These calculated values have been blurred a little, so none is exact

cubic ordered Si0.5Ge0.5 in #216, diffusion of interstitial Au, ordered zinc-blende, q = +1
functional: approximate r²SCAN
migration barrier for 3D percolation: 0.43 eV

4H-SiC, pair made of substitutional Al on the Si site and O at an interstitial site (Al(Si)–O(i))
functional: approximate HSE06
E_b (> 0 is attractive) for (Al(Si)-O(i))⁺ formed from Al(Si)⁰ + O(i)⁺: 1.2 eV

monoclinic ZrO2 in P21/c, Sc on Zr's site next to interstitial H
functional: approximate HSE06
E_b (> 0 is attractive) for (Sc(Zr)-H(i))⁺ formed from Sc(Zr)⁰ + H(i)⁺: 0.61 eV

β-Ga2O3 in #12, pair made of substitutional N on the O site and an O vacancy (N(O)–V(O))
functional: approximate HSE06
(3+/2+) CTL above the VBM: 1.24 eV

monoclinic HfO2 in P21/c, C on O's site next to interstitial Cu
functional: approximate HSE06
remark: the host may rearrange around C_O–Cu_i(-3); a level of C_O–Cu_i may be missing
E_b (> 0 is attractive) for (C(O)-Cu(i))³⁻ formed from C(O)²⁻ + Cu(i)⁻: 0.83 eV

cubic Ge in #227, diffusion of interstitial Mn, diamond-cubic, q = +1, unpaired electrons: 4
functional: approximate r²SCAN
remark: At the lowest form or the saddle a carrier is only weakly bound, and spreads over much of the supercell
migration barrier for 3D percolation: 0.18 eV

alpha-Al2O3, pair made of substitutional C on the Al site and the O self-interstitial (C(Al)–O(i))
functional: approximate HSE06
remark: some electrons of C_Al–O_i(-5) may be the host's own; C_Al–O_i(-5) may not be converged; C_Al–O_i(-7) is lower with its parts further apart; the host may rearrange around C_Al–O_i(-7); some electrons of C_Al–O_i(-7) may be the host's own; C_Al–O_i(-7) may not be converged
(5-/7-) CTL above the VBM: 7.69 eV

tetragonal GeO2 in #136, diffusion of interstitial Ru, rutile, q = +2
functional: approximate HSE06
migration barrier E_m in the [1 0 0] direction: 2.83 eV

tetragonal titanium oxide (TiO2) in #141, diffusion of interstitial Br, anatase, q = -1
functional: approximate r²SCAN
migration energy barrier E_m parallel to the (0 0 1) plane: 0.87 eV

cubic magnesium oxide (MgO) in #225, pair made of substitutional N on the O site and an O vacancy (N(O)–V(O))
functional: approximate HSE06
(+/0) CTL above the VBM: 3.29 eV

diamond cubic Si, pair made of a substitutional Ag impurity and H at an interstitial site (Ag(Si)–H(i))
functional: approximate HSE06
E_b (> 0 is attractive) for neutral pair from neutral constituents: 1.76 eV

tetragonal HfSiO4 in #141, pair made of substitutional N on the O site and substitutional P on the Si site (N(O)–P(Si))
functional: approximate HSE06
remark: N_O–P_Si(+6) may not be converged; N_O–P_Si(+5) may not be converged; the host may rearrange around N_O–P_Si(+6)
(6+/5+) CTL below the CBM: 7.02 eV

cubic InP in #216, In vacancy (V(In))
functional: approximate HSE06
remark: v_In can rearrange into a lower defect
(-/2-) CTL above the VBM: 0.37 eV

hexagonal tungsten sulfide (WS2) in #194, diffusion of interstitial Cr, bulk 2H, q = +1, unpaired electrons: 5
functional: approximate HSE06
migration energy barrier E_m parallel to the (0 0 1) plane: 0.68 eV

cubic Y2O3 in #206, pair made of substitutional Hf on the Y site and an Y vacancy (Hf(Y)–V(Y))
functional: approximate HSE06
remark: the host may rearrange around Hf_Y–v_Y(+1)
(+/2-) CTL above the VBM: 1.48 eV

cubic titanium nitride (TiN) in #225, vacancy-mediated Si diffusion on the Ti sublattice, rock-salt
functional: approximate r²SCAN
remark: The lowest form has the vacancy as far from the guest as the definition allows, so they may repel, and be kept together only by the definition
migration barrier for 3D percolation: 4.21 eV

c-BN, pair made of substitutional S on the N site and a B vacancy (S(N)–V(B))
functional: approximate HSE06
remark: S_N–v_B(0) has rearranged away from the named sites
E_b (> 0 is attractive) for (S(N)-V(B))⁰ formed from S(N)⁺ + V(B)⁻: 3.55 eV

w-AlN, pair made of substitutional Ge on the Al site and substitutional S on the N site (Ge(Al)–S(N))
functional: approximate HSE06
E_b (> 0 is attractive) for (Ge(Al)-S(N))⁰ formed from Ge(Al)⁻ + S(N)⁺: 1.16 eV

α-SnO, pair made of substitutional Y on the Sn site and an O vacancy (Y(Sn)–V(O))
functional: approximate HSE06
remark: Y_Sn–v_O(+1) has rearranged away from the named sites; Y_Sn–v_O(-1) has rearranged away from the named sites; at or just beyond a band edge in HSE06
(+/-) CTL above the VBM: 0.43 eV

wurtzite GaN in #186, pair made of H at an interstitial site and the N self-interstitial (H(i)–N(i))
functional: approximate HSE06
E_b (> 0 is attractive) for (H(i)-N(i))⁰ formed from H(i)⁺ + N(i)⁻: 2.79 eV

cubic scandium oxide (Sc2O3) in #206, diffusion of interstitial P, bixbyite, q = -1
functional: approximate HSE06
migration barrier for 3D percolation: 1.05 eV

hexagonal La2O3 in P-3m1, Al on La's site next to F on O's site
functional: approximate HSE06
E_b (> 0 is attractive) for Fermi level at the host's own trapped hole's level: 0.03 eV

cubic aluminum arsenide (AlAs) in #216, vacancy-mediated Si diffusion on the Al sublattice, zinc-blende, q = -2
functional: approximate HSE06
migration barrier for 3D percolation: 2.79 eV

InGaZnO4 in P2/m, Li on Zn's site next to a vacancy of In, an ordered alloy
functional: approximate HSE06
remark: the host may rearrange around Li_Zn–v_In(-1); Li_Zn–v_In can rearrange into a lower defect; the host may rearrange around v_In(0)
E_b (> 0 is attractive) for (Li(Zn)-V(In))⁻ formed from Li(Zn)⁻ + V(In)⁰: 0.71 eV

B4 ZnO, pair made of substitutional F on the O site and a Zn vacancy (F(O)–V(Zn))
functional: approximate HSE06
acceptor ionization energy (0/-): 0.87 eV

cubic C in #227, diffusion of interstitial Fe, diamond-cubic, q = +1, unpaired electrons: 1
functional: approximate HSE06
migration barrier for 3D percolation: 1.05 eV

monoclinic ordered Hf0.5Zr0.5O2 in #7, hafnium–oxygen divacancy (V(Hf)–V(O)), chemically ordered alloy
functional: approximate HSE06
remark: the host may rearrange around v_Hf–v_O(0); v_Hf(0) can rearrange into a lower defect; the host may rearrange around v_Hf(0); v_Hf can rearrange into a lower defect
E_b (> 0 is attractive) for neutral pair from neutral constituents: 6.05 eV

2H-MoS2 in P63/mmc, W on Mo's site next to interstitial H
functional: approximate HSE06
E_b (> 0 is attractive) for (W(Mo)-H(i))⁻ formed from W(Mo)⁰ + H(i)⁻: 0.5 eV

2H-WSe2, selenium–tungsten divacancy (V(Se)–V(W))
functional: approximate HSE06
remark: v_Se–v_W(-3) may not be converged
E_b (> 0 is attractive) for (V(Se)-V(W))³⁻ formed from V(Se)⁻ + V(W)²⁻: 1.06 eV

tetragonal ZrSiO4 in #141, pair made of substitutional P on the Si site and a Si vacancy (P(Si)–V(Si))
functional: approximate HSE06
remark: P_Si–v_Si can rearrange into a lower defect
(0/3-) CTL above the VBM: 2.51 eV